Rough figures, taken from calculations and perturbed at random.

Approximate HSE06 hybrid DFT | Si migration by the vacancy mechanism in AlN (P63mc, wurtzite, on Al's site, paired with a vacancy of Al, charge -2) | barrier to migration along the (0 0 1) plane | 3.4 eV
For Zr hopping between interstitial positions in ZnO (zinc(II) oxide) (net charge +4) (remark: In r2SCAN another form that isn't compact lies up to 0.4 eV below the one that the barrier counts from), the barrier to migration along the (0 0 1) plane at the approximate HSE06 hybrid DFT level of theory is about 1.65 eV.
Modelling Se migration by the vacancy mechanism in InP (F-43m, zinc-blende, on P's site, paired with a vacancy of P, charge +2) (remark: The guest and the vacancy have formal charges of one sign, so they may repel, and be kept together only by the definition) with approximate HSE06 hybrid DFT, one finds that the barrier to long-range migration in three dimensions is 2.59 eV.
What does approximate HSE06 hybrid DFT give for the barrier to long-range migration in three dimensions of Ta hopping between interstitial positions in zinc-blende ZnS (doubly positive, unpaired electrons: 3) (remark: If the spin changes on the way, to 1 unpaired electrons, the barrier in r2SCAN could be as low as 1.21 eV; If the spin changes on the way, to 1 unpaired electrons, the barrier in HSE06 could be as low as 1.48 eV)? 2.1 eV.
Checked the approximate HSE06 hybrid DFT barrier to long-range migration in three dimensions for Mg migration by the vacancy mechanism in CdTe (F-43m, zinc-blende, on Cd's site, paired with a vacancy of Cd, charge -2) and got 1.44 eV.
For vanadium hopping between interstitial positions in zinc-blende ZnS (doubly positive, unpaired electrons: 3) (remark: By the program's test, r2SCAN's top is a crossing of two electronic states, and not a smooth saddle), the barrier to long-range migration in three dimensions expected from approximate r2SCAN meta-GGA is about 1.3 eV.
Next is F migration by the vacancy mechanism in SiO2 (P3221, α-quartz, on O's site, paired with a vacancy of O, charge +1) (remark: r2SCAN's barrier changed by +0.31 eV from the smaller supercell to the larger, so it may not be converged in the cell's size; The r2SCAN search in 72 sites also met a path whose top is at only about 4.1 eV; At the highest saddle the closed shell isn't the lowest electronic state), where approximate r2SCAN meta-GGA puts the barrier to long-range migration in three dimensions at about 4.68 eV.
According to approximate r2SCAN meta-GGA, the barrier to long-range migration in three dimensions for Mn hopping between interstitial positions in anatase titania (triply positive, unpaired electrons: 4) equals 0.7 eV.
The barrier to long-range migration in three dimensions that approximate r2SCAN meta-GGA assigns to Ti hopping between interstitial positions in Si (silicon) (net charge 0, unpaired electrons: 2) is about 1.60 eV.
For the barrier to migration along the (0 0 1) plane of P hopping between interstitial positions in bulk 2H-tungsten diselenide (singly positive) (remark: r2SCAN's barrier changed by +0.12 eV from the smaller supercell to the larger, so it may not be converged in the cell's size; At the lowest form or the saddle a carrier is only weakly bound, and spreads over much of the supercell), approximate HSE06 hybrid DFT yields 1.41 eV.
For Ge migration by the interstitial mechanism in CaF2 (Fm-3m, fluorite-type, charge +2) (remark: r2SCAN's barrier changed by -0.34 eV from the smaller supercell to the larger, so it may not be converged in the cell's size), the barrier to long-range migration in three dimensions expected from approximate HSE06 hybrid DFT is about 1.83 eV.
The approximate r2SCAN meta-GGA data give the barrier to long-range migration in three dimensions for As migration by the interstitial mechanism in BN (F-43m, zinc-blende, charge -1) as about 6.37 eV.
What does approximate HSE06 hybrid DFT give for the migration barrier Em in the [0 1 0] direction of Co migration by the interstitial mechanism in YF3 (Pnma, orthorhombic, charge 0, unpaired electrons: 1)? about 0.1 eV.
Note on Ru hopping between interstitial positions in GaP (gallium(III) phosphide) (net charge 0, unpaired electrons: 2): barrier to long-range migration in three dimensions with approximate r2SCAN meta-GGA is about 1.0 eV.
With approximate r2SCAN meta-GGA, the barrier to long-range migration in three dimensions for Zr migration by the interstitial mechanism in C (Fd-3m, diamond-cubic, charge 0) (remark: r2SCAN's barrier changed by +0.37 eV from the smaller supercell to the larger, so it may not be converged in the cell's size) is about 3.40 eV.
